Surrogate-model predictions

* polar orthorhombic HfO2, Nb substituting for Hf paired with a single Ag atom replacing Hf at nearest-neighbour distance: ML-HSE06 (remark: shallow levels aren't counted) transition level above valence band (0/-1) 1.46 eV
* 4H-SiC, Be on C's site next to Ga on Si's site: ML-predicted HSE06 (remark: shallow levels aren't counted) location of ε(-1/-2) above the valence band edge 1.77 eV
* bixbyite In2O3 (Ia-3), complex of fluorine in place of one oxygen atom and potassium on the indium site: estimated HSE06 (remark: shallow levels aren't counted) transition level above valence band (0/-1) 0.73 eV
* anatase (TiO2), Mg-on-Ti substitution and a single Nb atom replacing Ti on neighbouring sites: ML-estimated HSE06 (remark: shallow levels aren't counted) transition level above valence band (+2/+1) 0.71 eV
* bulk hexagonal BN, one Cr atom in an interstitial position next to Ca substituting for B: ML-estimated HSE06 (remark: shallow levels aren't counted) (+2/+1) level measured from the valence band maximum 0.16 eV
* wurtzite GaN, Hf on Ga's site next to interstitial Be: ML-predicted HSE06 (remark: shallow levels aren't counted) +3/+1 charge-state transition energy above the VBM 2.84 eV
* rutile SnO2, substitutional B on the Sn sublattice paired with a missing O atom: surrogate HSE06 (remark: shallow levels aren't counted) E(+2/+1) − E_VBM 0.29 eV
* diamond-cubic Ge (Fd-3m), first-neighbour pair formed by an interstitial N atom and S substituting for Ge: estimated HSE06 (remark: shallow levels aren't counted) thermodynamic +1/0 level above the valence band 0.54 eV
* monoclinic ZrO2 (P21/c), In on the Zr sublattice next to substitutional Al on the Zr site: ML-estimated HSE06 (remark: shallow levels aren't counted) ε(0/-2) above the valence band maximum 1.51 eV
* cubic GaP, one B atom in place of a host Ga atom and the Re-on-Ga substitution on neighbouring sites: ML-HSE06 (remark: shallow levels aren't counted) ε(+1/0) referenced to the valence band edge 0.97 eV
* zinc-blende InP, single Li interstitial directly beside Cl on the P sublattice: surrogate HSE06 (remark: shallow levels aren't counted) thermodynamic +3/+1 level above the valence band 0.72 eV
* alpha-Al2O3 (R-3c), nearest-neighbour pair of Sn substituting for Al and C at a site normally held by Al: ML-HSE06 (remark: shallow levels aren't counted) ε(+1/0) − E_V 4.43 eV
* α-quartz SiO2, Sn replacing a Si atom paired with Sn replacing a Si atom: surrogate HSE06 (remark: shallow levels aren't counted) -1/-2 thermodynamic level (from VBM) 6.69 eV
* HfZrO4 (Pc), first-neighbour pair formed by Al occupying one Hf site and one In atom in place of a host Hf atom, an ordered alloy: ML-HSE06 (remark: shallow levels aren't counted) transition level above valence band (0/-2) 1.48 eV
* beta-Ga2O3 (C2/m), Li replacing a Ga atom beside In at a Ga site: ML-estimated HSE06 (remark: shallow levels aren't counted) ε(0/-1) referenced to the valence band edge 1.36 eV
* diamond (C), complex of the vacancy and a vanadium substitutional: surrogate HSE (remark: shallow levels aren't counted) transition level above valence band (-1/-2) 4.19 eV